Cs4K2SbP in P-6m2 by ML-HSE06 → predicted band gap 0.70 eV
Li4(OH)3I in P21/m by ML-HSE06 → predicted band gap 5.73 eV
MgFeO(SbO4) in P21/c by ML-r²SCAN+U → hole mass 7.2 mₑ
Pt3Sn on AlGaSb2(001) by ML-r2SCAN → γ_int -0.56 J m-2
a-ZrO2–crystalline Ti3AlC4 interface, with 2 interfacial O atoms per nm² by ML-r2SCAN (remark: a learned potential made the glass; this method failed a lab check) → EWF 3.54 eV
CsSc2F7 in Cmmm, (100) surface by ML-r2SCAN → IP 8.82 eV
GaNbWO6 in P-421m by ML-GW (G₀W₀@r²SCAN) → predicted band gap 1.32 eV
In0.125Al0.875As0.6875Sb0.3125/In0.125Al0.875As0.8125Sb0.1875 heterostructure on a (001) InP substrate by ML-HSE06 + SOC (remark: this method failed a lab check) → conduction band offset (second layer relative to the first layer) -0.09 eV
Ni2B(112)–Cu(111) interface by ML-r²SCAN+rVV10 (remark: this method failed a lab check) → reversible work per unit area to separate the interface into two free surfaces 3.63 J m-2
Fm-3m CdO(100) on Fm-3m SrTe(100) by ML-r²SCAN+rVV10 with HSE06 band edges → valence band offset (film relative to the substrate) -1.19 eV
BaSiS3 in P21/c by ML-r²SCAN+rVV10 → isotope-pure κph at T = 300 K, averaged over directions (BTE, r2SCAN) 0.94 W/(m K)
P-3m1 MgBe2N2(0001) on Pbcn CaNb2O6(100) by ML-r²SCAN+rVV10 with HSE06 band edges → valence band offset (film relative to the substrate) 1.94 eV
Cs2Ca(SO4)2·H2O in P21/m by ML-r2SCAN → hole mass 20.3 mₑ
amorphous Sb53Ge13Se34 by ML-r²SCAN+rVV10 (remark: a learned potential made the glass) → energy of formation from the elements -0.02 eV atom⁻¹
Y4CTe2 in C2/m by ML-r2SCAN → intrinsic resistivity at 300 K 88 micro-ohm cm
Sc3C2 in P-3m1 by ML-r2SCAN → bulk modulus B0 92 GPa